Properties predicted by machine learning for known or invented materials (not first-principles results)

formula  space group  case  functional  remark  acceptor ionization energy (0/−) [eV]
CaHfO3  Pnma  N on O's site  ML-r2SCAN with HSE06 band edges  further charges may be stable  2.26
cubic AuScSn  F-43m  scandium-site aluminum  ML-r2SCAN with HSE06 band edges  further charges may be stable  0.57
orthorhombic Hg9MgS12Zn2  F222  mercury-site silicon  ML-DD-RSH-CAM  further charges may be stable  1.94
monoclinic As4Ba3CuLa  P2/c  copper antisite on the arsenic site  ML-r2SCAN+rVV10 with HSE06 band edges  further charges may be stable  0.44
orthorhombic AgCaSb  Pnma  antimony-site carbon  ML-r2SCAN with HSE06 band edges  further charges may be stable  0.00
cubic MgSe2  Pa-3  selenium-site nitrogen  ML-r2SCAN with HSE06 band edges  further charges may be stable  0.57
orthorhombic Be2CdSe3  Fdd2  cadmium antisite on the selenium site  ML-HSE  further charges may be stable  2.70
Ca3AlP3  Pnma  C on P's site  ML-HSE  further charges may be stable  0.35
orthorhombic AsS6Y3  Cmc21  sulfur-site nitrogen  ML-r2SCAN+rVV10 with HSE06 band edges  further charges may be stable  0.51
tetragonal AgIn2PSe2  I-4m2  selenium-site iodine  ML-r2SCAN+rVV10 with HSE06 band edges  further charges may be stable  1.13
triclinic C14H18O10S2  P-1  hydrogen self-interstitial  ML-r2SCAN with HSE06 band edges  further charges may be stable  2.95
rhombohedral As4Ga4SZn  R3m  sulfur-site carbon  ML-r2SCAN with HSE06 band edges  further charges may be stable  0.08